Machine-learning estimates, not calculations

NbTe$_2$(20$\bar{1}$) on Zr$_5$Si$_3$(10$\bar{1}$1)
functional: ML-estimated r²SCAN+rVV10
work of separation: 1.89 J/m²

BiInO$_3$(010) on CaZrO$_3$(010)
functional: ML-estimated r²SCAN+rVV10
work of separation: 1.27 J/m²

TaN(11$\bar{2}$0) (ε-TaN type) covered by Sc(0001)
functional: ML-estimated r²SCAN+rVV10
remark: this method has passed no lab check, and failed one on pairs that react
work of separation: 3.94 J/m²

Ti(10$\bar{1}$0) on YMg(110)
functional: ML-estimated r²SCAN+rVV10
work of separation: 2.71 J/m²